All values below are estimates from a machine-learned model of what the named method would give, not calculations or measurements. Some random noise has been added.

We consider the 1NN complex of one Zr atom in an interstitial position with an interstitial Ti atom in diamond, for which the ML-HSE06 defect-pair binding energy (all species neutral, positive for attraction) is 5.7 eV.
The segregation energy (best interface site versus semiconductor bulk, negative values favour pile-up) for the NiGa/Si(111) heterointerface hosting a substitutional Mg atom (remark: an idealized interface), according to ML-r2SCAN, is about -2.64 eV.
We report the ML-r2SCAN relaxed interfacial work of separation for Ag(111) on Ti5Si3(10-10) (Mn5Si3 structure) with 0.20 ML of S trapped beneath the film (remark: not checked against measurements) as about 1.22 J/m2.
Estimated neutral-pair binding energy for the Ga vacancy adjacent to the B-on-Ga substitution in Ga2O3 (ML-HSE06): 0.4 eV.
The solute segregation energy (energy with the dopant at its preferred interface site less that with it in the semiconductor) for substitutional B at the Pt2Ge (Fe2P type)/Si(001) interface (remark: an idealized interface), according to ML-r2SCAN, is -0.3 eV.
Within the ML-r2SCAN approximation, the dopant segregation energy for Be on the Ge sublattice at the interface that Ge(111) forms with Ta (remark: an idealized interface) takes the value -0.1 eV.
Note on an interface holding a sheet density of 7.0e14 F atoms per cm² between Au(001) and B-ended NbB2(0001) (aluminium diboride structure) (remark: not checked against measurements): relaxed adhesion energy (work per area to split the interface, minimized over which surface keeps the impurity) with ML-r2SCAN is 0.55 J/m².
ML-r2SCAN film-substrate work of separation (including relaxation, with the impurity remaining on the surface where it is more stable) for Sn(100) on B-ended aluminium diboride-type ScB2(11-21) with an amount of H equivalent to 0.25 ML between them (remark: not checked against measurements): 1.18 J/m².
The short answer is that the ML-HSE06 defect binding energy (pair and separate parts all uncharged, positive means bound) for the Ga monovacancy adjacent to the Ru-on-Ga substitution in wurtzite GaN is 1.6 eV.
At the ML-HSE06 level, the defect-pair binding energy for a complex of interstitial vanadium and Mo at an interstitial site at nearest-neighbour separation in monoclinic HfO2 (remark: all defects neutral) is 0.6 eV.
If ML-HSE06 is used for one F atom in place of a host Si atom with N occupying one Si site as its nearest neighbour in SiGe, the resulting defect binding energy (pair and separate parts all uncharged, positive means bound) is about 1.06 eV.
For a defect pair in GaAs (F-43m) with Sn substituting for Ga next to interstitial Pd, the ML-HSE06 association energy (energy released on pairing, with all species neutral) is 0.3 eV.
The value we adopt for the ML-r2SCAN interfacial work of separation of a layer of Mo(110) on a substrate of ZrN(110) (rock salt structure) with C at a dose of 1.4e15 cm^-2 sandwiched between them (remark: not checked against measurements) is 3.10 J/m².
Evaluating the segregation energy (negative when the best interface site is more stable than a site inside the semiconductor) for the RhSi (FeSi type)/Si(110) heterointerface hosting one S atom in an interstitial position (remark: an idealized interface) with ML-r2SCAN gives -1.65 eV.
[ML-HSE06] The neutral complex binding energy for the Zn_Ge substitutional defect and Mg occupying one Si site on neighbouring sites in SiGe (F-43m) is 1.1 eV.
For reference, the ML-HSE06 interstitial detachment energy (cost of moving the added interstitial far from the cluster, all species neutral) for the Ti_i defect attached to a monovacancy with three S substituted in its first shell in germanium is about 2.33 eV.
For the Sn(100)-on-spinel-type ZnAl2O4(001) interface carrying Mn at an areal density of 9.2 nm^-2 (remark: not checked against measurements), the film-substrate work of separation (including relaxation, with the impurity remaining on the surface where it is more stable) at the ML-r2SCAN level of theory is 0.8 J/m².
